At the ML-r²SCAN+rVV10 with HSE06 band edges level, the CuAu3 (110) [Pm-3m]/La4O4Se3 (100) [Amm2] contact (remark: this method failed a lab check) shows a hole barrier of 1.40 eV.